Approximate values: calculated results with some random noise added.

The approximate r2SCAN+rVV10 with HSE06 band edges valence offset (film less substrate) for R-3m Bi2Te2Se(0001) on Fm-3m SrSe(100) is about -0.4 eV.
The energy relative to the main interface site (in place of Si, in the third atomic layer of Si) obtained with approximate DFT-r2SCAN for As replacing Ge or Si at the interface between Si0.5Ge0.5 and the Si(110) substrate (2D concentration of 1.19×10¹⁴ atoms per cm²) (remark: the alloy is an ordered stand-in) is 0.0 eV.
For the Sc3Si5/Si(110) metal-semiconductor junction, with interfacial Sb (remark: this method failed its lab check), the hole barrier at the approximate r2SCAN with HSE06 band edges level of theory is about 0.81 eV.
Approximate r2SCAN+rVV10 with HSE06 band edges predicts the electron barrier for Y2O3(110) covered by Au(001) to be about 3.18 eV.
The approximate DFT-r2SCAN prediction for the shift of the band offsets (Si less Si0.75Ge0.25) of O as an interstitial at the interface of Si on Si0.75Ge0.25(001) (0.83×10¹⁴ per cm²) (remark: the alloy is an ordered stand-in; a nearly equal site gives another shift) is about 0.0 eV.
Turning to substitutional Ga on Si site 2 of plane 2, with 4 Si nearest neighbors, in sample 4 of an amorphous Ti0.33Si0.67 contact to Si, the approximate r2SCAN (VASP, unrelaxed, k points: 4) shift of the electron barrier amounts to about 0.5 eV.
For O_As or O_P at the In0.5Al0.5As/InP(001) interface (2D concentration of 1.43×10¹⁴ atoms per cm²), the segregation energy (from the interior of In0.5Al0.5As) expected from approximate DFT-r2SCAN is about 0.5 eV.
In this work, the segregation energy at the deepest site for Ta in Ag at 500 K at the approximate DFT-r2SCAN level is about -0.06 eV.
At the approximate DFT-r2SCAN level, the unrelaxed work of separation for Ru3Zr deposited on amorphous HfO2 (remark: a learned potential made the glass) is 2.89 J/m².
Turning to Pm-3n Nb3Ge(100) on P63mc BeO(10-10) (remark: this method failed a lab check: work of separation), the approximate r2SCAN+rVV10 work of separation amounts to about 1.18 J/m².
[approximate HSE06+SOC] The hole barrier from the first layer into the second for InAs0.5625P0.4375/InAs on InP(001) is about -0.37 eV.
With approximate r2SCAN+rVV10 with HSE06 band edges, the conduction offset (film less substrate) for YInO3(11-20) grown on HfS2(0001) is about 1.5 eV.
If approximate HSE06+SOC is used for the GaAs0.9375P0.0625/Al0.4375Ga0.5625As heterojunction, coherently strained to (001)-oriented GaAs, the resulting hole barrier from the first layer into the second is 0.38 eV.
